At the ML-hybrid DFT (HSE06) level, Mg on In's site in InSbO4 (P21/c) (remark: further charges may be stable) shows an acceptor ionization energy (0/-1) of 0.6 eV.
At the ML-DD-RSH-CAM level, Si substituting for B in SrHf(BO<sub>3</sub>)<sub>2</sub> (R-3c, no. 167) (remark: further charges may be stable) shows an acceptor ionization energy (0/-1) of 6.1 eV.
According to ML-r²SCAN+rVV10 with HSE06 band edges, a P substitutional on Se ($\mathrm{P_{Se}}$) in tetragonal Al$_{2}$BiSe$_{4}$ (P4/nnc, #126) (remark: further charges may be stable) has an acceptor ionization energy (0/-1) of 0.8 eV.
At the ML-hybrid DFT (HSE06) level, an O-on-Al antisite ($\mathrm{O_{Al}}$) in orthorhombic Al$_{5}$P$_{3}$O$_{3}$ (Pmm2, #25) (remark: further charges may be stable) shows an acceptor ionization energy (0/-1) of 1.3 eV.
According to ML-r²SCAN with HSE06 band edges, Cr on Nb's site in Nb2O5 (C2/c) (remark: further charges may be stable) has an acceptor ionization energy (0/-1) of 2.2 eV.
At the ML-r²SCAN with HSE06 band edges level, a Mg substitutional on Al ($\mathrm{Mg_{Al}}$) in tetragonal Al$_{2}$ZnGeN$_{4}$ (I$\bar{4}$2m, #121) (remark: further charges may be stable) shows an acceptor ionization energy (0/-1) of 0.8 eV.
According to ML-hybrid DFT (HSE06), a Li substitutional on Cd ($\mathrm{Li_{Cd}}$) in tetragonal SnCd$_{2}$SiP$_{4}$ (I$\bar{4}$, #82) (remark: further charges may be stable) has an acceptor ionization energy (0/-1) of 0.0 eV.
At the ML-r²SCAN with HSE06 band edges level, Y on Ge's site in Ge5Si11 (P1) (remark: further charges may be stable) shows an acceptor ionization energy (0/-1) of 0.2 eV.
At the ML-r²SCAN with HSE06 band edges level, a Ga substitutional on Si ($\mathrm{Ga_{Si}}$) in L21 TiFe$_{2}$Si (remark: further charges may be stable) shows an acceptor ionization energy (0/-1) of 0.0 eV.
At the ML-hybrid DFT (HSE06) level, P on S's site in RaMn2Ga2NiS7 (C2/c) (remark: further charges may be stable) shows an acceptor ionization energy (0/-1) of 0.8 eV.
At the ML-hybrid DFT (HSE06) level, a C substitutional on O ($\mathrm{C_{O}}$) in cubic Al$_{2}$Ge$_{2}$O$_{7}$ (Fd$\bar{3}$m, #227) (remark: further charges may be stable) shows an acceptor ionization energy (0/-1) of 2.9 eV.
According to ML-DD-RSH-CAM, interstitial H in S (P3121) (remark: further charges may be stable) has an acceptor ionization energy (0/-1) of 1.8 eV.
According to ML-hybrid DFT (HSE06), a N substitutional on Se ($\mathrm{N_{Se}}$) in monoclinic Ag$_{2}$Y$_{3}$La$_{3}$Ge$_{2}$Se$_{14}$ (P2$_{1}$, #4) (remark: further charges may be stable) has an acceptor ionization energy (0/-1) of 0.1 eV.
At the ML-hybrid DFT (HSE06) level, a Bi substitutional on Te ($\mathrm{Bi_{Te}}$) in chalcopyrite copper aluminium ditelluride (remark: further charges may be stable) shows an acceptor ionization energy (0/-1) of 0.6 eV.
According to ML-DD-RSH-CAM, Ga vacancy in TaNbPt2Ga2 (Pm) (remark: further charges may be stable) has an acceptor ionization energy (0/-1) of 0.7 eV.
According to ML-hybrid DFT (HSE06), C on N's site in Sr6Ca2NiN6 (I4/mmm) (remark: further charges may be stable) has an acceptor ionization energy (0/-1) of 1.2 eV.
At the ML-r²SCAN+rVV10 with HSE06 band edges level, a C substitutional on Sb ($\mathrm{C_{Sb}}$) in monoclinic Ca$_{6}$Sb$_{2}$AsP (P2$_{1}$/c, #14) (remark: further charges may be stable) shows an acceptor ionization energy (0/-1) of 0.9 eV.
According to ML-hybrid DFT (HSE06), a Si substitutional on vanadium ($\mathrm{Si_{V}}$) in tetragonal lutetium vanadate (I4$_{1}$/amd, #141) (remark: further charges may be stable) has an acceptor ionization energy (0/-1) of 0.9 eV.
According to ML-hybrid DFT (HSE06), an As substitutional on S ($\mathrm{As_{S}}$) in orthorhombic calcium thioaluminate (Fddd, #70) (remark: further charges may be stable) has an acceptor ionization energy (0/-1) of 1.9 eV.
According to ML-r²SCAN+rVV10 with HSE06 band edges, a Li substitutional on Mg ($\mathrm{Li_{Mg}}$) in trigonal Mg$_{2}$CaAs$_{2}$ (P$\bar{3}$m1, #164) (remark: further charges may be stable) has an acceptor ionization energy (0/-1) of 0.0 eV.
At the ML-hybrid DFT (HSE06) level, O on S's site in Cd4SeS3 (Pmn21) (remark: further charges may be stable) shows an acceptor ionization energy (0/-1) of 2.6 eV.
According to ML-r²SCAN+rVV10 with HSE06 band edges, a N substitutional on Te ($\mathrm{N_{Te}}$) in rhombohedral CdMgTeSe (R3m, #160) (remark: further charges may be stable) has an acceptor ionization energy (0/-1) of 0.1 eV.
At the ML-hybrid DFT (HSE06) level, a Ga substitutional on Si ($\mathrm{Ga_{Si}}$) in monoclinic ZnSiAsP (Cc, #9) (remark: further charges may be stable) shows an acceptor ionization energy (0/-1) of 0.0 eV.